Surrogate-model predictions

Crystal, Space group, Case, Theory, Result
Sc2O3, Ia-3, "vacancy-mediated Cl_O (V_O partner) carrying total charge +1, bixbyite", ML-predicted r2SCAN, kinetic barrier to long-range diffusion 3.02 eV
Ge, Fd-3m, "migration of interstitial Cu, diamond-cubic, charge +2", ML-predicted HSE06, migration barrier 0.19 eV
SiC, F-43m, "In hopping via vacancies, 3C, on C's site, paired with a vacancy of C, charge +1", ML-predicted HSE06, long-range migration barrier 7.04 eV
ZnTe, -, "Mo interstitial in charge state +1, zinc-blende", ML-HSE06, migration energy 1.1 eV
LiTaO3, R3c, "O-site Se with an adjacent O vacancy carrying total charge 0, rhombohedral", estimated HSE06, migration barrier 3.64 eV
GeO2, -, "Cd_Ge bound to a nearest-neighbour Ge vacancy with charge -6, rutile", estimated r2SCAN, long-range migration barrier 2.45 eV
fluorite CaF2, -, Si interstitial in the +4 charge state, surrogate HSE06, migration barrier 2.82 eV
β-Si3N4, -, interstitial C atom in the 0 charge state, ML-estimated r2SCAN, migration barrier 1.1 eV
Au, Fm-3m, "vacancy-mediated bismuth diffusion, fcc, on Au's site, paired with a vacancy of Au", ML-r2SCAN, energy barrier for diffusion (excluding formation) 1.06 eV
Cu2O, -, "mobile interstitial Br carrying total charge +3, cuprite", surrogate r2SCAN, migration barrier 0.72 eV
TiSi2, Fddd, "O_Ti-V_Ti pair, C54", estimated r2SCAN, migration barrier 4.35 eV
Al2O3, C2/m, "migration of interstitial Se, θ-phase, charge 0", ML-r2SCAN, long-range migration barrier 0.19 eV
C, Fd-3m, "Be migration by the interstitial mechanism, diamond-cubic, charge +2", surrogate r2SCAN, migration barrier 1.19 eV
Co, P63/mmc, "vacancy-mediated Cd diffusion, hcp, on Co's site, paired with a vacancy of Co", surrogate r2SCAN, migration barrier 0.96 eV
"zircon, ZrSiO4", -, interstitial In atoms carrying total charge +3, ML-estimated r2SCAN, hopping barrier for long-range diffusion 0.36 eV
α-quartz SiO2, -, As_i in the +3 charge state, ML-estimated HSE06, migration barrier 0.57 eV